A machine-learned model estimated all of the following values to approximate the stated functional; they are not calculations or measurements. Some random noise has been added.

Method: estimated HSE06; property: pairing energy (isolated neutral defects minus neutral pair, positive if bound); structure: Cl at an interstitial site adjacent to an interstitial Li atom in CdTe (F-43m); value: 1.5 eV.
Entry for N at an interstitial site and substitutional Cu on the In site in adjacent positions in the InP lattice (remark: all defects neutral): estimated HSE06 defect-defect binding energy = about 1.3 eV.
The estimated HSE06 result for the binding energy (drop in energy from two distant neutral defects to one neutral pair) of substitutional Sb and substitutional Si on the C site on neighbouring sites in C (Fd-3m) is about -2.1 eV.
The estimated HSE06 prediction for the neutral-pair binding energy of interstitial Zr next to an interstitial Au atom in GaP is 2.1 eV.
In the case of a complex of one Zn atom in an interstitial position and one Al atom in an interstitial position at nearest-neighbour separation in ZnS (F-43m), the neutral-pair binding energy (positive when the pair is more stable than its separate neutral parts) from estimated HSE06 is about 0.8 eV.
With exchange and correlation described by estimated HSE06, the binding energy (energy released when two neutral defects form a neutral pair) for Si3N4 (P63/m) containing As at a site normally held by N and Br substituting for N as nearest neighbours is about 0.9 eV.
With estimated HSE06, the binding energy for the first-neighbour pair formed by substitutional Mn on the Ga site and one Pt atom in an interstitial position in crystalline InGaZnO4, with Ga and Zn ordered in rows (remark: all defects neutral) is 0.2 eV.
Result for the 1NN complex of a single Ta interstitial with Be at a site normally held by Ce in fluorite CeO2 (remark: all defects neutral), estimated HSE06 level, pairwise binding energy: about 6.9 eV.
The short answer is that the estimated HSE06 defect-defect binding energy for interstitial F in the first coordination shell of one Nb atom in place of a host Si atom in 3C-SiC (remark: all defects neutral) is 2.8 eV.
